KLiAl2Si2 (P4/nmm) | ML-r2SCAN, quasi-harmonic to first order | mean linear thermal expansion at 300 K by r2SCAN 19 10⁻⁶/K
AuGe2 (Pm) | ML-r²SCAN | mean linear thermal expansion at 300 K 13 ppm/K
V5Se4 (C2/m) | ML-r²SCAN | mean linear thermal expansion at 300 K 13 ppm/K
CaCu2Si (P6_3/mmc) | ML-r2SCAN, quasi-harmonic to first order | mean linear thermal expansion at 300 K by r2SCAN 15 10⁻⁶/K
LaNdCr2Te2O12 (C2) | ML-r2SCAN, quasi-harmonic to first order | mean linear thermal expansion at 300 K by r2SCAN 5 10⁻⁶/K
In2NiRu2Pt3 (P-3m1) | ML-r2SCAN, quasi-harmonic to first order | mean linear thermal expansion at 300 K by r2SCAN 11 10⁻⁶/K
RbKMg2Bi2 (P4mm) | ML-r2SCAN+rVV10 | mean linear thermal expansion at 300 K 21 ppm/K
Ba5NbVMo6Ir2 (Amm2) | ML-r²SCAN | mean linear thermal expansion at 300 K 11 ppm/K
La3ZrZn2Sn6 (C2/m) | ML-r2SCAN, quasi-harmonic to first order | mean linear thermal expansion at 300 K by r2SCAN 14 10⁻⁶/K
SrSi4O9 (P321) | ML-r²SCAN | mean linear thermal expansion at 300 K 5 ppm/K
Ac3ScO6 (P-1) | ML-r²SCAN | mean linear thermal expansion at 300 K 8 ppm/K
germanium monoxide (GeO) (P6_3mc) | ML-r²SCAN | mean linear thermal expansion at 300 K 14 ppm/K
Na3CuTe2 (Ibam) | ML-r²SCAN | mean linear thermal expansion at 300 K 29 ppm/K
Ni3Al2O8 (C2/m) | ML-r2SCAN, quasi-harmonic to first order | mean linear thermal expansion at 300 K by r2SCAN 5 10⁻⁶/K
Si3RuO8 (P3_121) | ML-r²SCAN | mean linear thermal expansion at 300 K 8 ppm/K
SiGeMo2As2W2Se8 (P1) | ML-r2SCAN+rVV10, quasi-harmonic to first order | mean linear thermal expansion at 300 K by r2SCAN 7 10⁻⁶/K
CoSiO3 (R-3c) | ML-r2SCAN, quasi-harmonic to first order | mean linear thermal expansion at 300 K by r2SCAN 7 10⁻⁶/K
KV4Fe2Au2Se9 (Cmcm) | ML-r2SCAN, quasi-harmonic to first order | mean linear thermal expansion at 300 K by r2SCAN 16 10⁻⁶/K
ZrAlGa (Cmmm) | ML-r2SCAN, quasi-harmonic to first order | mean linear thermal expansion at 300 K by r2SCAN 11 10⁻⁶/K
SnOIH (C2/m) | ML-r2SCAN+rVV10, quasi-harmonic to first order | mean linear thermal expansion at 300 K by r2SCAN 23 10⁻⁶/K
double perovskite LiLa2TaO6 | ML-r2SCAN, quasi-harmonic to first order | mean linear thermal expansion at 300 K by r2SCAN 13 10⁻⁶/K
Mg5Pd10Ag16 (R3m) | ML-r2SCAN, quasi-harmonic to first order | mean linear thermal expansion at 300 K by r2SCAN 16 10⁻⁶/K
zinc succinate (ZnH4C4O4) (C2/c) | ML-r2SCAN, quasi-harmonic to first order | mean linear thermal expansion at 300 K by r2SCAN 16 10⁻⁶/K
CrOs (P2_13) | ML-r²SCAN | mean linear thermal expansion at 300 K 7 ppm/K
GdMn5GaFe13 (I4/mmm) | ML-r2SCAN, quasi-harmonic to first order | mean linear thermal expansion at 300 K by r2SCAN 12 10⁻⁶/K
La8Ge5S (I-4) | ML-r²SCAN | mean linear thermal expansion at 300 K 12 ppm/K
InLaN2 (I-42d) | ML-r²SCAN | mean linear thermal expansion at 300 K 5 ppm/K
Au2RhIn (P4/mmm) | ML-r2SCAN, quasi-harmonic to first order | mean linear thermal expansion at 300 K by r2SCAN 14 10⁻⁶/K
MgCr3Te6 (P-31m) | ML-r2SCAN+rVV10, quasi-harmonic to first order | mean linear thermal expansion at 300 K by r2SCAN 14 10⁻⁶/K
Ho18O21N4 (R32) | ML-r2SCAN, quasi-harmonic to first order | mean linear thermal expansion at 300 K by r2SCAN 6 10⁻⁶/K
MnAl2C (Cmcm) | ML-r2SCAN, quasi-harmonic to first order | mean linear thermal expansion at 300 K by r2SCAN 10 10⁻⁶/K
B1 platinum carbide | ML-r²SCAN | mean linear thermal expansion at 300 K 8 ppm/K